A fitted model's guesses for real and hypothetical materials:

## Nb2Mo3O14 (Pm), Mo migration by the interstitial mechanism, charge: 2, path: the easiest
ML-r2SCAN on a learned potential's paths results
migration barrier: 1.69 eV

## amorphous Ga–Si–Te–S (26 at.% Ga, 20 at.% Si, 10 at.% Te and 44 at.% S)
ML-r2SCAN+D3 results
remark: a learned potential made the glass
formation energy: -0.48 eV atom⁻¹

## Ag2HgGeSe3S (Cm), at 300 K
ML-DFT-r2SCAN results
kL (no isotope scattering): 0.323 W/(m·K)

## Co3Ga4(100) surface (C2/m, No. 12)
ML-DFT-r2SCAN results
surface energy γ: 1.45 J m-2

## CeV5 (Cmmm)
ML-DFT-r2SCAN results
estimated bandgap: 0.00 eV

## Ca4P2O(101) (I4/mmm) on a MoTe2(0001) (P63/mmc) substrate
ML-r2SCAN+rVV10 results
remark: this method failed a lab check
ideal work of separation: 0.48 J m-2

## HgBeS2 (R-3m, No. 166)
ML-DFT-r2SCAN results
modulus of elasticity in shear: 15.3 GPa

## OsB2/6H-SiC(000-1)
ML-r2SCAN with HSE06 band edges results
remark: this method failed a lab check
electron injection barrier: 1.02 eV

## Ti4NiZn (P21/m, No. 11)
ML-r2SCAN, quasi-harmonic to first order results
mean linear thermal expansion coefficient at 300 K from r2SCAN: 9.7 ppm/°C

## Pt3Sn(111) coating on bixbyite-type Sc2O3(110)
ML-r2SCAN+rVV10 with HSE06 band edges results
electron injection barrier: 2.87 eV

## amorphous B88N12 at 3.126 g/cm³
ML-r2SCAN+rVV10 results
remark: a learned potential made the glass
formation energy: 0.06 eV atom⁻¹

## LaY4Al5 (P21/c, No. 14)
ML-DFT-r2SCAN results
modulus of elasticity in shear: 36.2 GPa

## Sr4TaFeCuO9 (Cmmm)
ML-DFT-HSE06 results
clamped-ion dielectric permittivity ε(∞): 4.20

## amorphous Nb0.5Zr0.5Ox
ML-r2SCAN+rVV10 results
remark: a learned potential made the glass
elastic modulus (E): 103 GPa

## titanite-type CaAlTaO5, vanadium atom occupying a Ca lattice site
ML-r2SCAN with HSE06 band edges results
remark: further charges may be stable
ε(0/−) − Ev: 4.84 eV

## LaThN (P4/nmm, No. 129), V_N× center, N-rich
ML-DFT-r2SCAN results
formation energy: 3.97 eV

## AuGaS2 (R-3m, No. 166), Ga_Au center, at the chemical potential limit most favorable to the defect
ML-r2SCAN with HSE06 band edges results
remark: further charges may be stable
formation energy (EF = Eg/2): 1.63 eV

## bilayer SnTiS3
ML-r2SCAN+rVV10 results
remark: this method failed a lab check
W_sep: 0.328 J m-2

## MoS2 monolayer supported on RuAl(110)
ML-r2SCAN+rVV10 with HSE06 band edges results
remark: this method failed a lab check
electron injection barrier: 0.79 eV

## monolayer PbI2 on TiN(110)
ML-r2SCAN+rVV10 with HSE06 band edges results
remark: this method failed a lab check
electron injection barrier: 0.61 eV

## LiGaAt4 (C2/m)
ML-r2SCAN+rVV10 results
CBM effective mass: 0.38 m_0

## KCu3Sb3O8F6 (P43, No. 78)
ML-DFT-r2SCAN results
hole effective mass: 8.2 m_0

## ZnGa2P2S (Pmn21)
ML-DFT-r2SCAN results
hole effective mass: 0.52 m_0

## CaSiO3(110) surface (C2/c, No. 15), from the bulk band edges
ML-DFT-r2SCAN results
IP: 7.31 eV